# Values estimated by a neural network for real and hypothetical materials

non-crystalline Ge<sub>17</sub>Se<sub>48</sub>La<sub>35</sub>
functional: ML-r²SCAN+rVV10
remark: a learned potential made the glass
average coordination number: 5

non-crystalline W<sub>22</sub>Si<sub>7</sub>Se<sub>71</sub>
functional: ML-r²SCAN+rVV10
remark: a learned potential made the glass
average coordination number: 4

amorphous W59Ni20Mo21
functional: ML-r2SCAN meta-GGA
remark: a learned potential made the glass
average coordination number: 13

a-Zr<sub>37</sub>B<sub>33</sub>Fe<sub>17</sub>Y<sub>13</sub>
functional: ML-r2SCAN meta-GGA
remark: a learned potential made the glass
average coordination number: 11

a-W<sub>60</sub>Al<sub>20</sub>Fe<sub>13</sub>Mo<sub>7</sub>
functional: ML-r2SCAN meta-GGA
remark: a learned potential made the glass
average coordination number: 13

non-crystalline As<sub>44</sub>Ge<sub>19</sub>In<sub>37</sub>
functional: ML-r²SCAN+rVV10
remark: a learned potential made the glass
average coordination number: 4

a-Fe<sub>88</sub>B<sub>4</sub>Ni<sub>8</sub>
functional: ML-r2SCAN meta-GGA
remark: a learned potential made the glass
average coordination number: 13

non-crystalline Sb<sub>14</sub>Se<sub>70</sub>Te<sub>16</sub>
functional: ML-r²SCAN+rVV10
remark: a learned potential made the glass
average coordination number: 2